Estimated by a model fitted to DFT

[ML-HSE06] A-La2O3, (B_La–Ni_i) defect complex: pairing energy (> 0 is attractive) for (B_La–Ni_i)[4-] formed from B_La[2-] + Ni_i[2-] = 1.59 eV
[ML-HSE06] m-HfO2, (In_Hf–Nb_Hf) defect complex: pairing energy (> 0 is attractive) for Fermi energy at mid-gap = 0.34 eV
[ML-predicted HSE06] wurtzite GaN, (As_N–Cu_Ga) defect complex: pairing energy (> 0 is attractive) for Fermi energy at the valence band edge = 2.07 eV
[estimated HSE06] diamond (C), (Cl_C–Fe_C) defect complex: pairing energy (> 0 is attractive) for neutral defects = 3.88 eV
[ML-HSE06] HfZrO4 in Pc, (B_Zr–Cu_i) defect complex, ordered alloy: pairing energy (> 0 is attractive) for Fermi energy at mid-gap = 1.41 eV
[ML-predicted HSE06] hafnon (HfSiO4), (N_O–Sn_Hf) defect complex: pairing energy (> 0 is attractive) for (N_O–Sn_Hf)[3-] formed from N_O[-] + Sn_Hf[2-] = -0.7 eV
[surrogate HSE06] theta-Al2O3, (B_Al–Ga_O) defect complex: pairing energy (> 0 is attractive) for neutral defects = 1.47 eV
[estimated HSE06] cubic Sc2O3 in Ia-3, Ge on Sc's site next to N on O's site: pairing energy (> 0 is attractive) for (Ge_Sc–N_O)[0] formed from Ge_Sc[+] + N_O[-] = 1.13 eV
[estimated HSE06] MgO in Fm-3m, (Ga_Mg–N_i) defect complex: pairing energy (> 0 is attractive) for Fermi energy at the valence band edge = -0.84 eV
[ML-HSE06] 2H-WS2 in P6_3/mmc, (C_W–Li_W) defect complex: pairing energy (> 0 is attractive) for (C_W–Li_W)[2-] formed from C_W[-] + Li_W[-] = 0.95 eV
[ML-HSE06] β-Si3N4, (Se_N–C_i) defect complex: pairing energy (> 0 is attractive) for (Se_N–C_i)[-] formed from Se_N[+] + C_i[2-] = 2.26 eV
[estimated HSE06] 4H-SiC in P63mc, Fe on Si's site next to interstitial O: pairing energy (> 0 is attractive) for Fermi energy at mid-gap = 0.7 eV